Machine-learning estimates, not calculations

sapphire (Al2O3), Ag_Al–Ti_Al
functional: estimated HSE
remark: shallow levels aren't counted
transition level above valence band (-1/-2): 5.11 eV

monoclinic HfO2, Cu_Hf–Mg_Hf
functional: ML-HSE
remark: shallow levels aren't counted
transition level above valence band (0/-1): 0.89 eV

4H-SiC, Ga_Si–Co_i
functional: ML-HSE
remark: shallow levels aren't counted
transition level above valence band (0/-1): 3.02 eV

monoclinic ZrO2 in P2_1/c, C_O–Re_Zr
functional: ML-HSE
remark: shallow levels aren't counted
transition level above valence band (+1/0): 2.88 eV